Surrogate-model predictions

ML-HSE06 hybrid DFT gives the (Mg_{La} + Fe_{La}) complex in hexagonal lanthana (remark: shallow levels aren't counted) a transition level ε(+1/0) measured down from the CBM of 4.45 eV. ML-estimated HSE06 hybrid DFT gives the (La_{Zr} + Ba_{Zr}) complex in HZO (space group Pc, #7) (ordered alloy phase) (remark: shallow levels aren't counted) a transition level ε(+1/0) measured down from the CBM of 4.9 eV.